ML-r2SCAN+rVV10 predicts that Zn5Hg2Se5SO [P-1] has a bulk modulus of 64 GPa.

ML-DFT-HSE06 gives BiGaO3 [P-1] an electronic permittivity of 4.39.

ML-DFT-r2SCAN gives RuZn3 on 6H-SiC(000-1) an interface energy of 1.33 J/m².

ML-evGW0 predicts that Cs3Mg2Br7 [I4/mmm] has an estimated band gap of 6.57 eV.

ML-DFT-r2SCAN gives Mg2NbN3 [Ccc2] an estimated band gap of 2.73 eV.

ML-r2SCAN+rVV10 predicts that the (10-11) surface of SrAc2GeSe2 [P-3m1] has a surface energy of 0.85 J/m2.

ML-DFT-HSE06 gives LiWIn26P26 [Cm] an estimated band gap of 0.58 eV.

ML-r2SCAN+rVV10 predicts that amorphous Ta47Si28Y25 oxynitride with 10% N (remark: a learned potential made the glass) has a density of 6.08 g/cm³.

ML-HSE06 with spin–orbit coupling predicts that an Al0.1875Ga0.8125N/Mg0.25Cd0.0625Zn0.6875O heterostructure, strained to In0.0625Al0.9375N (0001) (remark: this method failed a lab check) has a hole barrier from the first layer into the second of -0.07 eV.

ML-r2SCAN+rVV10 predicts that glassy silicon-arsenic-selenium (20 at.% Si, 27 at.% As and 53 at.% Se) (remark: a learned potential made the glass) has a Young's modulus of 14.3 GPa.

an ML model of a dielectric-dependent hybrid with spin–orbit coupling gives a β-AlIn0.5Ga0.5O3/β-Al0.25In0.5Ga1.25O3 heterostructure, strained to β-Ga2O3 (010) (remark: this method failed a lab check) a hole barrier from the first layer into the second of -0.19 eV.

ML-r2SCAN+rVV10 gives CoMo3Te3 [P63/m] a plasma frequency of 1.55 eV.